crystal; space group; case; functional; remark; result
N4O12Sn(100) slab; C2; -; ML-r2SCAN+rVV10; -; ionisation energy 8.48 eV
Zn(10-10)/MoS2 monolayer contact; -; -; ML-r2SCAN+rVV10 with HSE06 band edges; this method failed a lab check; electron Schottky barrier 0.47 eV
pyrite-type cobalt ditelluride; -; Te vacancy (V_Te) diffusion, path: the easiest; ML-HSE06 on a learned potential's paths; -; migration barrier E_m 1.42 eV
CsCl-type NdCd(100) on top of orthorhombic Bi2O2S(021); -; -; ML-r2SCAN+rVV10 with HSE06 band edges; "this method failed a lab check; 4f levels left out"; electron Schottky barrier -0.60 eV
TiMnAs; Pnma; (001) surface; ML-DFT (r2SCAN); -; E_surf 1.65 J m⁻²
BaNbRbS4(101) slab; Pnma; from the bulk band edges; ML-hybrid DFT (HSE06); -; ionisation energy 5.76 eV
crystalline Y/ZrO2; -; -; ML-DFT (r2SCAN); "a learned potential made the glass; this method failed a lab check"; effective gate work function φ_m,eff 3.51 eV
junction between PbTiO3 and KNbO3, strained to K0.5Ag0.5NbO3 (001); -; -; an ML model of a dielectric-dependent hybrid+SOC; this method failed a lab check; CBO (KNbO3 − PbTiO3) -0.49 eV
amorphous Fe54Hf38Ga8 oxide; -; -; ML-r2SCAN+rVV10; a learned potential made the glass; E-modulus 118 GPa
interface between YRh and Ga2AsP(001); -; -; ML-DFT (r2SCAN); -; γ_int -0.37 J m⁻²
SiTaON glass (25.6 at.% Si, 10 at.% Ta, 41.3 at.% O and 23.2 at.% N); -; -; ML-DFT (r2SCAN); a learned potential made the glass; predicted bandgap with tail states 2.37 eV
zinc silicon arsenide (ZnSiAs2); I-42d; Zr_Si center; ML-DD-RSH-CAM; further charges may be stable; transition level ε(−1/0) measured from the VBM 1.42 eV